Surrogate-model predictions

Q: What does surrogate r²SCAN+rVV10 give for face-centered cubic Al(111)/cubic Ni₃Ge(111)?
A: The ideal work of separation (W_sep) is 3.31 J/m2.

Q: What does surrogate r²SCAN+rVV10 give for cubic LuMg(110)/rhombohedral Sb₂Te₃(0001) (remark: this method failed a lab check: work of separation)?
A: The ideal work of separation (W_sep) is 1.8 J/m2.